1. Cd4FeCo2S5O3 (#148): ML-HSE06 electronic permittivity 6.1
2. amorphous SiO2–HfO2 dielectric stack whose platinum oxide interlayer contains 10.9×10¹⁴ cations per square centimetre: ML-r2SCAN (remark: a learned potential made the glass; this method failed a lab check; the HfO2 is largely crystalline) threshold shift -0.38 V
3. LiInS2 (#141), native S interstitial, optimal growth conditions for forming the defect: ML-r2SCAN with HSE06 band edges (remark: further charges may be stable) formation energy with Fermi level in mid gap 1.6 eV
4. amorphous Hf64Al36 oxynitride with 49% N: ML-r2SCAN (remark: a learned potential made the glass) static dielectric constant 19